Surrogate-model predictions

HfZrO4 in Pc, C on O's site next to Lu on Zr's site, an ordered alloy | ML-predicted HSE06 (remark: shallow levels aren't counted) | (−/3−) CTL above the VBM 3.43 eV
wurtzite zinc oxide, diffusion of interstitial C, -2 charge state | estimated HSE06 | migration barrier 1.61 eV